crystal & space group & case & functional & remark & result \\
\hline
Ba4PdCu & P2/m & Pd migration by the vacancy mechanism, path: the easiest & ML-r2SCAN on a learned potential's paths & - & migration barrier 1.12 eV \\
amorphous Y41Si36La23 oxynitride with 29% N & - & - & ML-HSE06 & a learned potential made the glass & estimated gap with tail states 4.05 eV \\
orthorhombic magnesium aluminum rhenium nitride (MgAlReN$_4$) & Cmcm & - & ML-r2SCAN & - & bulk modulus 159 GPa \\
monoclinic calcium ruthenium tungsten germanide (Ca$_2$Ru$_2$WGe$_4$) & P2$_1$/c & - & ML-r2SCAN & - & shear modulus 52 GPa \\